Surrogate-model predictions

Formula; Method; Remark; Work of separation [J/m²]
Pm-3m FeNi3(110) on R-3c GaF3(01-12); ML-predicted r2SCAN+rVV10; this method failed a lab check: work of separation; 1.01
Mn5Ge3(10-10) with a SrTl(110) overlayer; ML-predicted r2SCAN+rVV10; -; 1.7